Machine-learning estimates, not calculations

hexagonal gallium nitride, sulfur dopant on a nitrogen site next to a gallium vacancy defect
functional: estimated HSE06
remark: shallow levels aren't counted
transition level above valence band (-1/-2): 1.89 eV